# Properties predicted by machine learning

compound	space group	case	functional	remark	result
Nb2GaC (0001) on top of NiO (100)	-	-	ML-r2SCAN+rVV10 with HSE06 band edges	this method failed a lab check	electron barrier 2.3 eV
(10-14)-oriented NaAlSe2 surface	R-3m	-	ML-r2SCAN meta-GGA	-	ionization potential 5.4 eV
amorphous 71.2HfO2-13La2O3-15.8TiO2 (mol%)	-	-	ML-r2SCAN+rVV10	a learned potential made the glass	density 7.9 g/cm³
Au (111)/orthorhombic perovskite-structured SrHfO3 (001) interface	-	-	ML-r2SCAN+rVV10	this method failed a lab check	work of separation 0.9 J/m²
LiSc3Ga4B2Mo	P63/mmc	-	ML-r2SCAN meta-GGA	-	energy of formation -0.5 eV per atom
(110)-oriented Cu16GaB15Se32 surface	I-4	-	ML-RPBE	-	adsorption energy of OH by RPBE 0.1 eV
CoSnAs	P21/c	-	ML-HSE06 hybrid DFT	-	predicted band gap 0.0 eV
AgMg (110)/Ta-ended ε-Fe2N-structured Ta2N (10−11) interface	-	-	ML-r2SCAN+rVV10	this method failed a lab check	work of separation 3.0 J/m²
Ra4S6O19	I23	-	ML-r2SCAN, quasi-harmonic to first order	-	mean linear thermal expansion at 300 K by r2SCAN 19 10⁻⁶/K
NiSbS	P213	neutral S vacancy, S-rich	ML-r2SCAN meta-GGA	-	defect formation energy 1.9 eV
K3Li3As2	R-3m	-	ML-r2SCAN meta-GGA	-	electronic permittivity by r2SCAN 5.3
Cmcm TiSi2(001) on I41/a SrAu2O4(110)	-	-	ML-r2SCAN+rVV10 with HSE06 band edges	this method failed a lab check	electron barrier 1.1 eV
BaCaY2F10	I4/mmm	-	ML-HSE06 hybrid DFT	-	predicted band gap 9.3 eV
Pb9C8SO	Pbam	-	ML-DFT (PBEsol)	-	bulk modulus 49 GPa
NbGa3 (101) on top of Nd2O2Se (01-11)	-	-	ML-r2SCAN+rVV10 with HSE06 band edges	this method failed a lab check; 4f levels left out	electron barrier 1.0 eV
Zn4Ag15Al	P4/mmm	-	ML-r2SCAN meta-GGA	-	plasma frequency 7.9 eV